| Crystal | Space group | System | Method | Remark | Result |
|---|---|---|---|---|---|
| amorphous Si52Hf30Y18 oxide | - | - | ML-r2SCAN+rVV10 | a learned potential made the glass | Young's modulus E 91 GPa |
| S4SbY | No. 10 | (001) surface | ML-RPBE | - | adsorption energy of atomic hydrogen at the GGA-RPBE level 0.1 eV |
| K2CO3 (salt of tartar) | No. 15 | H_O center | ML-HSE | further charges may be stable | (0/-1) CTL above the VBM 4.1 eV |
| Ba2S2Se2Ti | No. 11 | - | ML-r2SCAN and r2SCAN+rVV10 | - | static dielectric constant 12 |
| Sr3P2O8(0001) covered by RuB2(001) | - | - | ML-r2SCAN+rVV10 with HSE06 band edges | this method failed a lab check | E_c − E_F at the interface 3.1 eV |
| Mo(110)/AlPO4(10−12) (berlinite type) | - | - | ML-r2SCAN+rVV10 with HSE06 band edges | - | E_c − E_F at the interface 2.8 eV |
| interface of In0.125Al0.3125Ga0.5625Sb with In0.75Ga0.25As grown on GaP0.3125Sb0.6875(001) | - | - | ML-HSE06 + SOC | this method failed a lab check | CBO (In0.75Ga0.25As relative to In0.125Al0.3125Ga0.5625Sb) -1.0 eV |
| As24Sb13Te27S36 glass | - | - | ML-r2SCAN+D3 | a learned potential made the glass | ΔE_f 0.0 eV per atom |
| Mg9N8Sc2 | No. 194 | - | ML-HSE | - | predicted energy gap 2.2 eV |
| CdNb–ZrO2 interface | - | - | ML-r²SCAN | a learned potential made the glass | work of separation W_sep without relaxation 0.9 J/m^2 |
| Cl2O3Sb2Zn | No. 62 | - | ML-r²SCAN | without LO-TO splitting | highest-frequency Γ mode without LO–TO splitting 731 1/cm |
| Al0.3125Ga0.6875As/In0.875Ga0.125P on GaAs(001) | - | - | ML-HSE06 + SOC | this method failed a lab check | CBO (In0.875Ga0.125P relative to Al0.3125Ga0.6875As) -0.4 eV |